Estimated by a model fitted to DFT

cubic diamond (C), one H atom in an interstitial position directly beside La on the C sublattice
functional: ML-predicted HSE06
remark: shallow levels aren't counted
0/-1 charge-state transition energy above the VBM: 4.91 eV

rutile GeO2 (P42/mnm), Hf on Ge's site next to interstitial Cu
functional: ML-HSE06
remark: shallow levels aren't counted
position of the +3/+2 level above the VBM: 0.14 eV